Estimated by a model fitted to DFT

We ran ML-predicted HSE06 on Lu_Ga–V_Ga pair with charge -3 in GaN (P63mc) (wurtzite) and found that its kinetic barrier to long-range diffusion is 2.54 eV. We ran ML-predicted r2SCAN on Fe_int, q = +2 in HfSiO4 (zircon-type) and found that its rate-limiting migration barrier is 0.59 eV. We ran surrogate r2SCAN on Zr_C–V_C pair in charge state +2 in SiC (4H) and found that its migration barrier is 6.02 eV. When Ta on interstitial sites in the +3 charge state in ZnTe (F-43m) (zinc-blende) is calculated with ML-predicted HSE06, the rate-limiting migration barrier is 1.51 eV. When Ni interstitial with charge 0 in SiGe, ordered as zinc blende (the real alloy is random) is calculated with ML-estimated r2SCAN, the migration enthalpy is 0.47 eV. We ran ML-r2SCAN on W interstitial with charge 0 in zinc-blende CdTe and found that its rate-limiting migration barrier is 0.87 eV. When Mg in interstitial configuration with charge 0 in Al2O3 (θ-phase) is calculated with estimated r2SCAN, the migration enthalpy is 0.64 eV. We ran estimated r2SCAN on vacancy-mediated Sb diffusion in Ru (P63/mmc) (hcp, on Ru's site, paired with a vacancy of Ru) and found that its migration barrier is 2.48 eV.